However they are worded, all statements below give machine-learned estimates of the named method's results, not calculations or measurements. Some random noise has been added.

For a single Hf interstitial and substitutional F on the Si site on neighbouring sites in Si (Fd-3m) (remark: all defects neutral), we find the ML-HSE06 defect-defect binding energy to be 2.74 eV.
As for the complex formed when an extra F atom between lattice sites joins the dopant-decorated vacancy As2V in germanium, the neutral-interstitial binding energy with ML-HSE06 comes out at 2.03 eV.
Modelling one Pd atom in an interstitial position adjacent to one Ag atom in place of a host Si atom in Si with ML-HSE06, one finds that the pair binding energy (energy of the isolated neutral defects minus that of the neutral pair) is 1.4 eV.
Going by ML-HSE06, the interstitial-to-cluster binding energy for a vacant site bordered by two As in substitutional positions in silicon after capturing one Cu atom in an interstitial position (remark: all defects neutral) should be about 3.8 eV.
The entry for Cu substituting for Si with the Cl interstitial as its nearest neighbour in Si (Fd-3m) records the ML-HSE06 neutral-pair binding energy (positive when the pair is more stable than its separate neutral parts) as 1.7 eV.
